# ML estimates

monoclinic intermetallic BaCaLaBi2 (space group P21/m, #11) was studied in ML-r2SCAN+rVV10, where its ΔHf equals -1.07 eV atom⁻¹.
Ni3Ta on amorphous SiO2 was studied in ML-r²SCAN (remark: a learned potential made the glass; this method failed a lab check), where its EWF equals 4.27 eV.
antimony in iridium at 900 K was studied in ML-r²SCAN, where its ΔG_seg (bulk → GB) equals -1.01 eV.
Within an ML model of a learned potential, amorphous Se43Ge34Sb23 is found to have a ρ_mass of 5.01 g/cm3.